Formula & Functional & Remark & Static dielectric constant \\
\hline
amorphous Al45Mo43Zn12 oxide & ML-r²SCAN & a learned potential made the glass & 10.1 \\
amorphous Ta82Nb13Fe5 oxide & ML-r²SCAN & a learned potential made the glass & 19.8 \\
amorphous ZnO-SiO2-ZrO2 (molar ratio 42:34:24) & ML-r²SCAN & a learned potential made the glass & 11.5 \\
amorphous Se59Ge32P9 & ML-r²SCAN & a learned potential made the glass & 10.8 \\